Estimates, from a fitted model

The room-temperature ML-estimated lattice constant a in PPtO (P4/nmm, tetragonal) is 7.5 Angstrom.

IIRC the ML-estimated static dielectric constant of S5Ta2 is around 22.